Machine-learning estimates for known or invented materials (not simulated directly):

Formula, Space group, Functional, Remark, Result
Pd2SiO3, "Cc, monoclinic", ML-B3LYP, -, formation energy -1.52 eV per atom
crystalline LaC deposited on amorphous ZrO2, -, ML-r²SCAN, a learned potential made the glass; this method failed a lab check, effective work function 3.53 eV